Predictions of a model fitted to DFT for materials that may not exist

When Ti incorporated on the K sublattice in Fr2K2SnO4 (Pnma, orthorhombic) (in the growth that favours it most) is calculated with ML-r2SCAN with HSE06 band edges (remark: further charges may be stable), the ΔH_f (E_F = E_VBM + E_g/2) is 1.47 eV.
When an O substitutional on Te (O_Te) in BaPdTe (I4_1md) (in the growth that favours it most) is calculated with ML-r2SCAN+rVV10 with HSE06 band edges (remark: further charges may be stable), the ΔH_f (E_F = E_VBM + E_g/2) is 2.57 eV.
We ran ML-r2SCAN+rVV10 with HSE06 band edges on a Sb substitutional on Te (Sb_Te) in K6Pa3TeS11 (P2_1) (in the growth that favours it most) (remark: further charges may be stable) and found that its ΔH_f (E_F = E_VBM + E_g/2) is 0.51 eV.
When a C substitutional on O (C_O) in carlfriesite (CaTe3O8) (in the growth that favours it most) is calculated with ML-r2SCAN with HSE06 band edges (remark: further charges may be stable), the ΔH_f (E_F = E_VBM + E_g/2) is 6.69 eV.
When Sn vacancy in ZrSn7O16 (Immm) (in the growth that favours it most) is calculated with ML-r2SCAN with HSE06 band edges (remark: further charges may be stable), the ΔH_f (E_F = E_VBM + E_g/2) is 8.25 eV.
We ran an ML model of the study of a defect (r2SCAN, against HSE06's band edges, with one trapped carrier's self-interaction removed) on interstitial H in GeS2 (I-42d) (remark: further charges may be stable) and found that its ΔE_f of the defect at midgap under optimal growth conditions for its formation is 1.36 eV.
We ran ML-r2SCAN with HSE06 band edges on a Mn substitutional on Cd (Mn_Cd) in Cu2CdGeS4 (Pmn2_1) (in the growth that favours it most) (remark: further charges may be stable) and found that its ΔH_f (E_F = E_VBM + E_g/2) is 0.00 eV.
When a Mg substitutional on Cu (Mg_Cu) in CuScO2 (R-3m) (in the growth that favours it most) is calculated with ML-r2SCAN with HSE06 band edges (remark: further charges may be stable), the ΔH_f (E_F = E_VBM + E_g/2) is 2.78 eV.
When a Mg substitutional on In (Mg_In) in In2AlP3 (I-4m2) is calculated with an ML model of the study of a defect (r2SCAN, against HSE06's band edges) (remark: further charges may be stable), the ΔE_f of the defect at midgap under optimal growth conditions for its formation is 0.24 eV.
When a Ga substitutional on Ge (Ga_Ge) in Mg2Ge3O8 (C2/m) (in the growth that favours it most) is calculated with ML-r2SCAN with HSE06 band edges (remark: further charges may be stable), the ΔH_f (E_F = E_VBM + E_g/2) is 0.71 eV.
When a P vacancy (V_P) in BaSb(PO4)2 (P-3) (in the growth that favours it most) is calculated with ML-r2SCAN with HSE06 band edges (remark: further charges may be stable), the ΔH_f (E_F = E_VBM + E_g/2) is 4.32 eV.
When a Mg substitutional on In (Mg_In) in Sr3In2P4 (C2/c) (in the growth that favours it most) is calculated with ML-r2SCAN with HSE06 band edges (remark: further charges may be stable), the ΔH_f (E_F = E_VBM + E_g/2) is 0.07 eV.